Estimated by a model fitted to DFT

formula	system	method	binding energy (positive if they attract) (P_Si(+1) + Sc_C(+1) → P_Si–Sc_C(+2)) [eV]
3C-carborundum	scandium incorporated on the carbon sublattice paired with phosphorus incorporated on the silicon sublattice	ML-predicted HSE06	0.59